ML-r2SCAN+U gives FeIn4O12 (P1, no. 1) a hole density-of-states effective mass of 7.7 m_0.

ML-r2SCAN+rVV10 predicts that C6H5SnN2S2 (P-1, no. 2) has a hole density-of-states effective mass of 5.5 m_0.